Surrogate-model predictions

ML-r2SCAN predicts that migration of interstitial Ag in ZrO2 (P42/nmc) (tetragonal, charge +1) has an activation energy for migration of 1.66 eV.